Compound & Symmetry & Functional & Elastic shear modulus [GPa] \\
\hline
TiPdAgIn & P2/m, #10 & ML-DFT-r2SCAN & 35.8 \\